Compound	Symmetry	Method	Estimated band gap [eV]
TlGaPd$_{12}$Se$_4$	P$\bar{4}$m2, No. 115	ML-HSE06	0.00